crystalline Ti3IrC4 on amorphous HfO2 with 7 O/nm² between them by ML-r2SCAN (remark: a learned potential made the glass; this method failed a lab check) -> effective work function (EWF) 4.10 eV
interface between crystalline Mo3HfN4 and a-Al2O3 by ML-r2SCAN (remark: a learned potential made the glass; this method failed a lab check) -> effective work function (EWF) 3.45 eV
interface between crystalline NbC and a-SiO2 by ML-r2SCAN (remark: a learned potential made the glass; this method failed a lab check) -> effective work function (EWF) 4.05 eV
interface between PtRu and a-ZrO2 by ML-r2SCAN (remark: a learned potential made the glass; this method failed a lab check) -> effective work function (EWF) 4.81 eV
interface between crystalline Au3Mo and a-HfSiO4 by ML-r2SCAN (remark: a learned potential made the glass; this method failed a lab check) -> effective work function (EWF) 4.94 eV
crystalline CuZn on amorphous HfSiO4 by ML-r2SCAN (remark: a learned potential made the glass; this method failed a lab check) -> effective work function (EWF) 4.41 eV
interface between largely disordered LaNb and a-ZrO2 by ML-r2SCAN (remark: a learned potential made the glass; this method failed a lab check) -> effective work function (EWF) 3.51 eV
interface between RhZn and a-Al2O3, interfacial oxygen 7 nm⁻² by ML-r2SCAN (remark: a learned potential made the glass; this method failed a lab check) -> effective work function (EWF) 5.59 eV
interface between crystalline WAlC2 and a-HfSiO4 by ML-r2SCAN (remark: a learned potential made the glass; this method failed a lab check) -> effective work function (EWF) 4.52 eV
interface between largely disordered RuZr and a-HfO2 by ML-r2SCAN (remark: a learned potential made the glass; this method failed a lab check) -> effective work function (EWF) 3.72 eV
crystalline Tc3Ta on amorphous Al2O3 by ML-r2SCAN (remark: a learned potential made the glass; this method failed a lab check) -> effective work function (EWF) 4.37 eV
interface between AlSi3 and a-ZrO2 by ML-r2SCAN (remark: a learned potential made the glass; this method failed a lab check) -> effective work function (EWF) 3.67 eV
interface between crystalline Sb and a-Al2O3 by ML-r2SCAN (remark: a learned potential made the glass; this method failed a lab check) -> effective work function (EWF) 4.52 eV
interface between TiSi and a-HfSiO4 by ML-r2SCAN (remark: a learned potential made the glass; this method failed a lab check) -> effective work function (EWF) 4.05 eV
Sb3Ta on amorphous HfSiO4 with 4.5 O/nm² between them by ML-r2SCAN (remark: a learned potential made the glass; this method failed a lab check) -> effective work function (EWF) 4.99 eV
interface between In3Pt and a-ZrO2 by ML-r2SCAN (remark: a learned potential made the glass; this method failed a lab check) -> effective work function (EWF) 4.00 eV
largely disordered Zr3Ir on amorphous Al2O3 by ML-r2SCAN (remark: a learned potential made the glass; this method failed a lab check) -> effective work function (EWF) 3.62 eV
interface between CrSn and a-Al2O3 by ML-r2SCAN (remark: a learned potential made the glass; this method failed a lab check) -> effective work function (EWF) 4.44 eV
interface between Nb3Pb and a-ZrO2, interfacial oxygen 2 nm⁻² by ML-r2SCAN (remark: a learned potential made the glass; this method failed a lab check) -> effective work function (EWF) 4.02 eV
interface between largely disordered NiSc and a-ZrO2, interfacial oxygen 7 nm⁻² by ML-r2SCAN (remark: a learned potential made the glass; this method failed a lab check) -> effective work function (EWF) 3.55 eV
crystalline Mo3AlN4 on amorphous ZrO2 by ML-r2SCAN (remark: a learned potential made the glass; this method failed a lab check) -> effective work function (EWF) 3.73 eV
interface between AgPt and a-ZrO2 by ML-r2SCAN (remark: a learned potential made the glass; this method failed a lab check) -> effective work function (EWF) 4.44 eV
interface between Al3Ba and a-ZrO2, interfacial oxygen 2 nm⁻² by ML-r2SCAN (remark: a learned potential made the glass; this method failed a lab check) -> effective work function (EWF) 3.57 eV
interface between crystalline Cd3MoN4 and a-Al2O3 by ML-r2SCAN (remark: a learned potential made the glass; this method failed a lab check) -> effective work function (EWF) 4.19 eV